Surrogate-model predictions

Calculations on Ti on Hf's site next to interstitial Be in monoclinic HfO2 (P21/c) with estimated HSE yield a binding energy E<sub>b</sub> for Ti<sub>Hf</sub><sup>-</sup> + Be<sub>i</sub><sup>2+</sup> ⇌ (Ti<sub>Hf</sub>-Be<sub>i</sub>)<sup>+</sup> (isolated defects minus complex) of 1.13 eV. Calculations on S migration by the interstitial mechanism in CaF2 (Fm-3m) (fluorite-type, charge -2) with estimated r²SCAN yield a migration barrier of 1.1 eV. With ML-HSE, we obtain for a defect pair of a Mg-on-Ga substitution and a Cu-on-Ga substitution in wurtzite GaN a binding energy E<sub>b</sub> for Cu<sub>Ga</sub><sup>0</sup> + Mg<sub>Ga</sub><sup>-</sup> ⇌ (Cu<sub>Ga</sub>-Mg<sub>Ga</sub>)<sup>-</sup> (isolated defects minus complex) of 0.13 eV. With estimated r²SCAN, we obtain for migration of the Fe interstitial in rutile SnO<sub>2</sub> (q = +2) a migration barrier of 0.62 eV.